Task: estimate the ML-r²SCANh result for CuAlSeGe (P1) (remark: without LO-TO splitting).
Answer: maximum zone-center phonon frequency (no LO-TO splitting) 365 1/cm

Q: What does ML-r²SCAN+rVV10 give for the PtTe/1L WSSe (S side down) contact?
A: The ideal work of separation (unrelaxed) is 0.33 J/m².